Machine-learning estimates, not calculations

{"formula": "Pm-3m YPt3(110) on I4/mmm La2O2Te(101)", "xc": "estimated r2SCAN+rVV10", "remark": "this method failed a lab check: work of separation", "work of separation W_sep [J/m²]": 1.48}
{"formula": "NbP(101) [I41md]/Hf5Al3N(10-11) [P63/mcm] interface", "xc": "estimated r2SCAN+rVV10", "work of separation W_sep [J/m²]": 3.56}
{"formula": "ScPt3(111) [Pm-3m]/NbIr3(110) [Pm-3m] interface", "xc": "estimated r2SCAN+rVV10", "work of separation W_sep [J/m²]": 4.35}
{"formula": "FePd(001) [P4/mmm]/YOF(0001) [R-3m] interface", "xc": "estimated r2SCAN+rVV10", "remark": "this method failed a lab check: work of separation", "work of separation W_sep [J/m²]": 0.99}